| formula | space group | functional | predicted band gap [eV] |
|---|---|---|---|
| Sr2Zn9NiO12 | #7 | ML-r²SCAN | 0.73 |
| Ba2GeSi | #26 | ML-r²SCAN | 0.00 |
| FrY2Al4Bi3C2O18 | #2 | ML-r²SCAN | 3.64 |
| Sr3Ca5 | #65 | ML-r²SCAN | 0.00 |